About these data: all values are estimated by a machine-learned model of the named method and are neither calculated nor measured. Some random noise has been added.

For the defect in silicon made by adding a single N interstitial to a monovacancy with three Mg substituted in its first shell, ML-estimated HSE06 gives the incremental binding energy (separate cluster and interstitial minus the combined complex, all neutral) as 4.0 eV.
The ML-estimated HSE06 data give the binding energy (separated minus paired, all defects neutral) for a complex of P on a host lattice site and the W_Ge substitutional defect at nearest-neighbour separation in germanium as 1.5 eV.
[ML-estimated HSE06] The overall cluster binding energy (all species neutral, positive when more stable than the fully separated parts) for a vacancy decorated with two Sb and two Se on adjacent substitutional sites in Si is 8.58 eV.
Entry for a single P atom replacing Ge next to interstitial Hf in germanium (remark: all defects neutral): ML-estimated HSE06 defect-pair binding energy = 0.8 eV.
Note that the ML-estimated HSE06 stepwise interstitial binding energy for a vacancy with two N on neighbouring lattice sites in silicon with the Zr interstitial attached (remark: all defects neutral) is 3.2 eV.
In this work, the pair binding energy (neutral charge states, negative if unbound) for substitutional Cd on the Si site directly beside Fe substituting for Si in SiGe, ordered as zinc blende (the real alloy is random) at the ML-estimated HSE06 level is 0.6 eV.
The neutral-pair binding energy that ML-estimated HSE06 assigns to substitutional Ca on the Ge site with Zr at a site normally held by Si as its nearest neighbour in SiGe, ordered as zinc blende (the real alloy is random) is 2.6 eV.
Result for the vacancy-centred MgSb3V cluster in germanium, ML-estimated HSE06 level, total binding energy (energy released on assembling the neutral cluster from isolated neutral defects): 6.2 eV.
We report the ML-estimated HSE06 defect-defect binding energy for SiGe with Pd occupying one Si site sitting right next to the Sc_Ge substitutional defect (remark: all defects neutral) as about 1.55 eV.
For a system consisting of the defect in silicon made by adding interstitial O to a dopant-vacancy complex of composition Ge2V, the ML-estimated HSE06 sequential binding energy (energy with which the preformed neutral cluster holds one further neutral interstitial) is 2.71 eV.
